monoclinic AlMn7O16 (P2/m), (201)-oriented surface by an ML model of the study of adsorption in HSE06+D4 (starting from r²SCAN's structures) -> ΔE_ads(NH3) at the HSE06-D4 level -1.84 eV
Cr3GaSi14Se26 (Pnma), (101) surface by an ML model of the study of adsorption in HSE06 (starting from r²SCAN's structures) -> ΔE_H* (HSE06) -0.43 eV
hexagonal Fe3Ge (P63/mmc), (10-11)-oriented surface by an ML model of the study of adsorption in HSE06 (starting from r²SCAN's structures) -> ΔE_H* (HSE06) -0.76 eV
orthorhombic Al3SiY4 (Imm2), (001)-oriented surface by an ML model of the study of adsorption in HSE06+D4 (starting from r²SCAN's structures) -> ΔE_ads(OH) at the HSE06-D4 level -1.91 eV
cubic MnN3Th (Pm-3m), (100)-oriented surface by ML-RPBE -> RPBE-calculated nitrogen adsorption energy ΔE_N* 1.15 eV
triclinic MnNi4Pt7 (P-1), (1-12)-oriented surface by an ML model of the study of adsorption in HSE06+D4 (starting from r²SCAN+rVV10's structures) -> H adsorption energy (HSE06+D4) -0.69 eV
hexagonal GeNbTi (P-62m), (11-20)-oriented surface by ML-RPBE -> RPBE-calculated oxygen adsorption energy ΔE_O* -2.81 eV
monoclinic S4V3 (C2/m), (001)-oriented surface by an ML model of the study of adsorption in HSE06+D4 (starting from r²SCAN's structures) -> N adsorption energy (HSE06+D4) -0.88 eV
Y3U2Ru4 (R3), (10-17) surface by ML-RPBE -> RPBE-calculated hydrogen adsorption energy ΔE_H* -0.76 eV
orthorhombic BCZr3 (Cmcm), (023)-oriented surface by ML-r²SCAN -> ΔE_F* (r2SCAN) -3.21 eV
Hf2NbWC4 (P63/mmc), (10-12) surface by an ML model of the study of adsorption in HSE06 (starting from r²SCAN+rVV10's structures) -> ΔE_S* (HSE06) -2.78 eV
monoclinic GaMoO2 (P2/c), (001)-oriented surface by ML-BEEF-vdW, on RPBE's structures -> O adsorption energy (BEEF-vdW) 0.14 eV
orthorhombic PdRh5Zr6 (Immm), (123)-oriented surface by an ML model of the study of adsorption in HSE06+D4 (starting from r²SCAN+rVV10's structures) -> ΔE_ads(CO) at the HSE06-D4 level -2.25 eV
cubic Ca3Pd20Si6 (Fm-3m), (111)-oriented surface by an ML model of the study of adsorption in HSE06+D4 (starting from r²SCAN's structures) -> ΔE_ads(OH) at the HSE06-D4 level -0.80 eV
monoclinic Cr3S2Se2 (C2/m), (010)-oriented surface by ML-RPBE -> RPBE-calculated chlorine adsorption energy ΔE_Cl* -0.72 eV
rhombohedral CuSi3Zr2 (R-3m), (0001)-oriented surface by ML-RPBE -> RPBE-calculated nitrogen adsorption energy ΔE_N* -0.47 eV
tetragonal Mo2N (I41/amd), (110)-oriented surface by ML-RPBE -> RPBE-calculated carbon adsorption energy ΔE_C* 1.41 eV
monoclinic AgBiRu (P21/c), (100)-oriented surface by ML-r²SCAN -> ΔE_S* (r2SCAN) -0.36 eV
tetragonal Cd4Cu11Si5Te20 (I-42m), (001)-oriented surface by ML-RPBE -> RPBE-calculated hydrogen adsorption energy ΔE_H* 0.74 eV
cubic CoMn (Pm-3m), (110)-oriented surface by ML-RPBE -> RPBE-calculated carbon adsorption energy ΔE_C* 1.42 eV
tetragonal Hf2O7Sr3 (I4/mmm), (001)-oriented surface by ML-RPBE -> RPBE-calculated hydrogen adsorption energy ΔE_H* 1.07 eV
monoclinic Mg2O7P2 (C2/m), (110)-oriented surface by an ML model of the study of adsorption in HSE06 (starting from r²SCAN's structures) -> ΔE_H* (HSE06) 1.84 eV
orthorhombic Ni3Pt (Imm2), (010)-oriented surface by an ML model of the study of adsorption in HSE06+D4 (starting from r²SCAN's structures) -> H adsorption energy (HSE06+D4) -0.79 eV
orthorhombic GdNiSn (Pnma), (201)-oriented surface by ML-r²SCAN -> ΔE_F* (r2SCAN) -2.44 eV
orthorhombic Ag7Li3Sn2 (Fmmm), (111)-oriented surface by an ML model of the study of adsorption in HSE06+D4 (starting from r²SCAN+rVV10's structures) -> S adsorption energy (HSE06+D4) -1.34 eV
orthorhombic BiIn2Pd2 (Cmmm), (151)-oriented surface by an ML model of the study of adsorption in HSE06+D4 (starting from r²SCAN's structures) -> ΔE_ads(OH) at the HSE06-D4 level 0.16 eV
ZnZr4N5 (I4/m), (001) surface by ML-RPBE -> OOH adsorption energy (RPBE) 2.19 eV
InSe (Fm-3m), (100) surface by ML-RPBE -> RPBE-calculated oxygen adsorption energy ΔE_O* 1.38 eV
Cu9Hg4Be3Cr4Te20 (I-4), (001) surface by ML-RPBE -> RPBE-calculated hydrogen adsorption energy ΔE_H* 0.51 eV
rhombohedral C2N2TiZr3 (R-3m), (10-14)-oriented surface by ML-RPBE -> RPBE-calculated hydrogen adsorption energy ΔE_H* 0.05 eV
orthorhombic CoFe2 (Cmcm), (010)-oriented surface by an ML model of the study of adsorption in HSE06 (starting from r²SCAN's structures) -> ΔE_O* (HSE06) -0.70 eV
hexagonal AsNiSc (P63mc), (0001)-oriented surface by an ML model of the study of adsorption in HSE06+D4 (starting from r²SCAN's structures) -> H adsorption energy (HSE06+D4) -1.17 eV